Cs4GeO4 (P-1)
functional: ML-r2SCAN
total IR intensity: 3617 km/mol

BaCrO6Te (C2)
functional: ML-r2SCAN and HSE06
total IR intensity: 6715 km/mol

C12H24INaO6 (R-3)
functional: ML-r2SCAN+rVV10 and r2SCAN
total IR intensity: 4264 km/mol

LiOSbTh (P4/nmm)
functional: ML-r2SCAN and HSE06
total IR intensity: 3688 km/mol

CuF6Sr2 (I4/mmm)
functional: ML-r2SCAN and HSE06
total IR intensity: 2064 km/mol

Ba3Ga3NbSi2O14 (BNGS) (P4/nmm)
functional: ML-r2SCAN
total IR intensity: 18656 km/mol

Li14O14Rb2Zr3 (Fm-3m)
functional: ML-r2SCAN
total IR intensity: 20900 km/mol

CsCaI3 (P63/mmc)
functional: ML-r2SCAN+rVV10 and r2SCAN
total IR intensity: 498 km/mol

H2MnO8Se2 (P21/c)
functional: ML-r2SCAN+U and HSE06
total IR intensity: 9334 km/mol

GaO7Sn3Ta (I4mm)
functional: ML-r2SCAN+U and PBEsol+U
total IR intensity: 14614 km/mol

CaPb3Te4 (Cmmm)
functional: ML-r2SCAN
total IR intensity: 3507 km/mol

AuF6Sn (P-1)
functional: ML-r2SCAN and HSE06
total IR intensity: 1994 km/mol

F28Mn2Rb9 (Cccm)
functional: ML-r2SCAN and HSE06
total IR intensity: 5565 km/mol

As5Bi3O12 (I-43m)
functional: ML-r2SCAN
total IR intensity: 18827 km/mol

Ag2BaSe2 (I4/mmm)
functional: ML-r2SCAN
total IR intensity: 840 km/mol

Ca(PF6)F (P-1)
functional: ML-r2SCAN
total IR intensity: 2979 km/mol